Estimates, from a fitted model

Columns: ML-estimated bulk modulus [GPa]; ML-estimated Debye temperature θ_D [kelvin]; ML-estimated atomic volume [Å³/atom]; ML-estimated melting temperature [K]
Zr2.07Ni2Sn0.93: 148 360 17.0 1684
La0.51Y0.49: 34.5 180 35 1327
K2Mn2In3O11Cl3: 35.8 270 17.6 1165
N0.1B0.9 (Fm-3m): 208 1200 7.2 2207
CoH2SeO5: 47.5 360 10.7 776
CsAl2SnRh2Cl15: 13.4 180 27 575
Hg5Cu6 (No. 193): 93 170 16.0 734
Sc2FeF9: 64 450 14.9 1388
SiSn2: 59 270 29 752
TiV2: 138 290 15.3 1729
Mg6GaN5: 117 640 12.3 1823
FeH2 (iron dihydride): 117 640 6.2 897
Cs4TeO4: 21.3 150 27 973
Sc2Se3 (scandium(III) selenide): 56 300 24 1813
MoSeO4: 39.4 290 14.3 813
Rh17S18: 164 400 14.8 1526